Surrogate-model predictions

estimated HSE06 gives the tantalum–cobalt complex (Ta<sub>Hf</sub>–Co<sub>i</sub>) in HfO<sub>2</sub> (Pca2<sub>1</sub>, #29) (remark: shallow levels aren't counted) a transition level above valence band (+2/+1) of 4.12 eV.